# Learned estimates of DFT results for possibly hypothetical materials

ML-r2SCAN meta-GGA predicts that Ca₃Ru in contact with a-ZrO₂ (remark: a learned potential made the glass; this method failed a lab check) has an effective gate work function φ_m,eff of 3.6 eV.

ML-r2SCAN meta-GGA gives Cd3Si on amorphous Al2O3 (remark: a learned potential made the glass; this method failed a lab check) an effective gate work function φ_m,eff of 3.9 eV.

ML-r2SCAN meta-GGA gives ZrSi in contact with a-HfO₂, with 2 interfacial O atoms per nm² (remark: a learned potential made the glass; this method failed a lab check) an effective gate work function φ_m,eff of 3.8 eV.

ML-r2SCAN meta-GGA predicts that Mg₃Sn in contact with a-HfO₂, with 7 interfacial O atoms per nm² (remark: a learned potential made the glass; this method failed a lab check) has an effective gate work function φ_m,eff of 3.5 eV.

ML-r2SCAN meta-GGA gives crystalline CoTaC₂ in contact with a-Al₂O₃, with 2 interfacial O atoms per nm² (remark: a learned potential made the glass; this method failed a lab check) an effective gate work function φ_m,eff of 4.7 eV.

ML-r2SCAN meta-GGA gives Mo₃Y in contact with a-HfSiO₄ (remark: a learned potential made the glass; this method failed a lab check) an effective gate work function φ_m,eff of 3.7 eV.

ML-r2SCAN meta-GGA predicts that crystalline Mo₃ZrN₄ in contact with a-ZrO₂, with 4.5 interfacial O atoms per nm² (remark: a learned potential made the glass; this method failed a lab check) has an effective gate work function φ_m,eff of 4.7 eV.

ML-r2SCAN meta-GGA gives Ru₃Sr in contact with a-HfSiO₄ (remark: a learned potential made the glass; this method failed a lab check) an effective gate work function φ_m,eff of 3.7 eV.

ML-r2SCAN meta-GGA predicts that crystalline MoNi in contact with a-HfO₂, with 2 interfacial O atoms per nm² (remark: a learned potential made the glass; this method failed a lab check) has an effective gate work function φ_m,eff of 4.4 eV.

ML-r2SCAN meta-GGA predicts that largely disordered Zr3Ba on amorphous ZrO2 with 4.5 O/nm² between them (remark: a learned potential made the glass; this method failed a lab check) has an effective gate work function φ_m,eff of 3.4 eV.

ML-r2SCAN meta-GGA gives Fe in contact with a-HfO₂ (remark: a learned potential made the glass; this method failed a lab check) an effective gate work function φ_m,eff of 4.2 eV.

ML-r2SCAN meta-GGA predicts that crystalline NiMo in contact with a-Al₂O₃ (remark: a learned potential made the glass; this method failed a lab check) has an effective gate work function φ_m,eff of 4.4 eV.

ML-r2SCAN meta-GGA gives Zn₃Ni in contact with a-SiO₂ (remark: a learned potential made the glass; this method failed a lab check) an effective gate work function φ_m,eff of 3.9 eV.

ML-r2SCAN meta-GGA gives crystalline WN in contact with a-HfSiO₄ (remark: a learned potential made the glass; this method failed a lab check) an effective gate work function φ_m,eff of 4.5 eV.

ML-r2SCAN meta-GGA gives V₃Tc in contact with a-Al₂O₃ (remark: a learned potential made the glass; this method failed a lab check) an effective gate work function φ_m,eff of 4.0 eV.

ML-r2SCAN meta-GGA gives Cu₃Zr in contact with a-Al₂O₃ (remark: a learned potential made the glass; this method failed a lab check) an effective gate work function φ_m,eff of 3.9 eV.